Q: What does ML-r2SCAN on a learned potential's paths give for Ga migration by the interstitial mechanism in CaGa3 (Fmm2) (path: the easiest)?
A: The activation energy for migration is 0.22 eV.

Task: estimate the ML-r2SCAN on a learned potential's paths result for V$_\text{Mo}$ migration in Mo$_3$Pt (Pm$\bar{3}$n) (path: the easiest).
Answer: activation energy for migration 1.16 eV

Q: What does ML-r2SCAN on a learned potential's paths give for Zr migration by the vacancy mechanism in Zr3HfCu2 (P4mm) (path: the easiest)?
A: The activation energy for migration is 0.65 eV.

Q: What does ML-r2SCAN on a learned potential's paths give for V$_\text{Al}$ migration in ScNiAl (Pnma) (path: the easiest)?
A: The activation energy for migration is 1.22 eV.

Q: What does ML-HSE06 on a learned potential's paths give for Zn diffusing interstitially in ordered ZnTe$_{0.75}$Se$_{0.25}$ (P$\bar{4}$3m) (ion charge: 2, path: the easiest)?
A: The activation energy for migration is 0.52 eV.

Q: What does ML-r2SCAN+rVV10 on a learned potential's paths give for Ag diffusing interstitially in KAgCdBr$_4$ (Imma) (ion charge: 1, path: the easiest)?
A: The activation energy for migration is 0.08 eV.

Q: What does ML-HSE06 on a learned potential's paths give for Ag migration by the vacancy mechanism in AgMg2AlSe4 (I-42m) (charge: 1, path: the easiest)?
A: The activation energy for migration is 1.21 eV.

Q: What does ML-HSE06 on a learned potential's paths give for V$_\text{O}$ migration in GdLu$_7$O$_{11}$ (I4cm) (ion charge: -2, path: the easiest)?
A: The activation energy for migration is 1.52 eV.

Q: What does ML-HSE06 on a learned potential's paths give for V$_\text{F}$ migration in Ru$_4$ClO$_4$F$_7$ (R32) (ion charge: 1, path: the easiest)?
A: The activation energy for migration is 1.02 eV.

Task: estimate the ML-r2SCAN on a learned potential's paths result for V$_\text{Ba}$ migration in Ba$_2$Bi$_2$O$_5$ (P2$_1$/c) (ion charge: 2, path: the easiest).
Answer: activation energy for migration 1.09 eV

Task: estimate the ML-r2SCAN on a learned potential's paths result for V$_\text{Ba}$ migration in Ba$_2$Nb$_6$O$_{15}$(TeO$_3$)$_2$ (C2/m) (ion charge: 2, path: the easiest).
Answer: activation energy for migration 2.67 eV

Task: estimate the ML-HSE06 on a learned potential's paths result for V$_\text{Be}$ migration in ordered BeTe$_{0.25}$Se$_{0.75}$ (P$\bar{4}$3m) (ion charge: 2, path: the easiest).
Answer: activation energy for migration 1.45 eV

Task: estimate the ML-HSE06 on a learned potential's paths result for V$_\text{Sb}$ migration in BiSbTe$_3$ (P2$_1$/m) (ion charge: 2, path: the easiest).
Answer: activation energy for migration 1.31 eV

Task: estimate the ML-r2SCAN+U on a learned potential's paths result for V$_\text{K}$ migration in K$_7$Ba$_5$Cu$_7$O$_{12}$ (C2/m) (ion charge: 3, path: the easiest).
Answer: activation energy for migration 0.63 eV

Q: What does ML-r2SCAN on a learned potential's paths give for Pd migration by the interstitial mechanism in Pd2GeSb (Pmc21) (path: the easiest)?
A: The activation energy for migration is 0.47 eV.

Q: What does ML-r2SCAN on a learned potential's paths give for V$_\text{Ni}$ migration in nickel oxide (Fm$\bar{3}$m) (ion charge: 2, path: the easiest)?
A: The activation energy for migration is 1.96 eV.

Task: estimate the ML-HSE06 on a learned potential's paths result for V$_\text{Cu}$ migration in Cu$_2$MgSiS$_4$ (Pmn2$_1$) (ion charge: 1, path: the easiest).
Answer: activation energy for migration 0.84 eV

Q: What does ML-r2SCAN on a learned potential's paths give for V$_\text{Zn}$ migration in ordered Hg$_{0.5}$Zn$_{0.5}$Se (Ibam) (ion charge: 3, path: the easiest)?
A: The activation energy for migration is 1.03 eV.

Q: What does ML-r2SCAN on a learned potential's paths give for V$_\text{Ti}$ migration in YRhTiO$_5$ (P2$_1$/c) (ion charge: 2, path: the easiest)?
A: The activation energy for migration is 2.12 eV.

Q: What does ML-r2SCAN on a learned potential's paths give for V$_\text{Ti}$ migration in Ti$_3$Pt$_4$Sb$_4$ (I$\bar{4}$2m) (path: the easiest)?
A: The activation energy for migration is 2.24 eV.

Q: What does ML-HSE06 on a learned potential's paths give for Vac$_\text{V}$ migration in VF$_3$·3H$_2$O (R3m) (ion charge: 1, path: the easiest)?
A: The activation energy for migration is 1.88 eV.

Task: estimate the ML-r2SCAN+rVV10 on a learned potential's paths result for Si diffusing interstitially in CaSi$_2$S$_5$ (C2/m) (ion charge: 2, path: the easiest).
Answer: activation energy for migration 0.70 eV

Q: What does ML-HSE06 on a learned potential's paths give for Ba migration by the vacancy mechanism in BaZnO(ZrO3) (Pnma) (charge: 2, path: the easiest)?
A: The activation energy for migration is 1.69 eV.

Q: What does ML-HSE06 on a learned potential's paths give for Ba diffusing interstitially in BaTeRu$_4$O$_{11}$ (Cm) (ion charge: 2, path: the easiest)?
A: The activation energy for migration is 1.71 eV.

Q: What does ML-HSE06 on a learned potential's paths give for Mg diffusing interstitially in Ba$_2$MgSb$_2$ (Ibam) (ion charge: 2, path: the easiest)?
A: The activation energy for migration is 0.69 eV.

Task: estimate the ML-r2SCAN+rVV10 on a learned potential's paths result for V$_\text{Ni}$ migration in Ni$_2$AsTe$_2$ (P6$_3$/mmc) (path: the easiest).
Answer: activation energy for migration 1.68 eV

Task: estimate the ML-r2SCAN+rVV10 on a learned potential's paths result for Se diffusing interstitially in ordered HgTe$_{0.75}$Se$_{0.25}$ (Cmcm) (path: the easiest).
Answer: activation energy for migration 0.37 eV

Task: estimate the ML-r2SCAN on a learned potential's paths result for V$_\text{Sr}$ migration in strontium orthogermanate (Pnma) (ion charge: 2, path: the easiest).
Answer: activation energy for migration 1.01 eV

Q: What does ML-r2SCAN+rVV10 on a learned potential's paths give for V$_\text{Ba}$ migration in C$_{14}$H$_{14}$BaN$_5$O$_3$ (P2/c) (ion charge: 1, path: the easiest)?
A: The activation energy for migration is 1.66 eV.

Q: What does ML-r2SCAN on a learned potential's paths give for O migration by the vacancy mechanism in CaNb2O6 (Pbam) (charge: -2, path: the easiest)?
A: The activation energy for migration is 0.60 eV.

Task: estimate the ML-r2SCAN on a learned potential's paths result for Cs migration by the vacancy mechanism in Cs3NbO4 (I-43m) (charge: 1, path: the easiest).
Answer: activation energy for migration 0.32 eV

Task: estimate the ML-r2SCAN on a learned potential's paths result for V$_\text{Cu}$ migration in CuFe (C2/m) (path: the easiest).
Answer: activation energy for migration 0.61 eV